amorphous 56B2O3–32Ga2O3–12Al2O3 (mol%) by ML-r2SCAN (remark: a learned potential made the glass) => static dielectric constant 6.29
amorphous 35.7Ta2O5–53.1TiO2–4.2Nb2O5–7BaO (mol%) by ML-r2SCAN (remark: a learned potential made the glass) => static dielectric constant 22.6
amorphous Ti36Al27B23Nb14 oxide by ML-r2SCAN (remark: a learned potential made the glass) => static dielectric constant 14.3
a-Ge48Se39Te13 by ML-r2SCAN (remark: a learned potential made the glass) => static dielectric constant 22.8
amorphous Sb28Ge8Se64 by ML-r2SCAN (remark: a learned potential made the glass) => static dielectric constant 19.4
amorphous 64PbO–36ZrO2 (mol%) by ML-r2SCAN (remark: a learned potential made the glass) => static dielectric constant 21.7
a-Zr0.75Al0.14Hf0.09Ti0.02O1.006N0.616 by ML-r2SCAN (remark: a learned potential made the glass) => static dielectric constant 25.7
amorphous 34.2Ta2O5–37.6SiO2–28.2TeO2 (mol%) by ML-r2SCAN (remark: a learned potential made the glass) => static dielectric constant 12.9
amorphous 21.8In2O3–35.4WO3–14.3Ga2O3–28.6ZnO (mol%) by ML-r2SCAN (remark: a learned potential made the glass) => static dielectric constant 13.5
amorphous 40.7SnO2–35.8MgO–16.7In2O3–6.8Al2O3 (mol%) by ML-r2SCAN (remark: a learned potential made the glass) => static dielectric constant 13.5
amorphous 66TiO2–34ZrO2 (mol%) by ML-r2SCAN (remark: a learned potential made the glass) => static dielectric constant 28.5
a-Si0.9Y0.1O0.279N1.114 by ML-r2SCAN (remark: a learned potential made the glass) => static dielectric constant 9.2
amorphous Zn65B35 oxynitride with 50% N by ML-r2SCAN (remark: a learned potential made the glass) => static dielectric constant 10.7
amorphous 43.9In2O3–44.6SnO2–11.5TiO2 (mol%) by ML-r2SCAN (remark: a learned potential made the glass) => static dielectric constant 16.5
amorphous 63GeO2–28.8Ta2O5–8.2La2O3 (mol%) by ML-r2SCAN (remark: a learned potential made the glass) => static dielectric constant 12.8
a-Al0.61Si0.39O0.975N0.48 by ML-r2SCAN (remark: a learned potential made the glass) => static dielectric constant 8.1
amorphous Ag47Se17S36 by ML-r2SCAN (remark: a learned potential made the glass) => static dielectric constant 17.8
amorphous 64.5In2O3–14Ga2O3–8.4Al2O3–13.1SnO2 (mol%) by ML-r2SCAN (remark: a learned potential made the glass) => static dielectric constant 14.9
amorphous Si64Sc36 oxide by ML-r2SCAN (remark: a learned potential made the glass) => static dielectric constant 7.5
amorphous 37.9Al2O3–52.4SiO2–9.7TiO2 (mol%) by ML-r2SCAN (remark: a learned potential made the glass) => static dielectric constant 6.81
amorphous 51.5Ta2O5–48.5ZrO2 (mol%) by ML-r2SCAN (remark: a learned potential made the glass) => static dielectric constant 20.1
a-In0.81Al0.13Zr0.06O0.949N0.388 by ML-r2SCAN (remark: a learned potential made the glass) => static dielectric constant 18.2
amorphous Ba36Si37B16La11 oxide by ML-r2SCAN (remark: a learned potential made the glass) => static dielectric constant 10.7
amorphous 79.3PbO–8.7Nb2O5–12ZnO (mol%) by ML-r2SCAN (remark: a learned potential made the glass) => static dielectric constant 21.4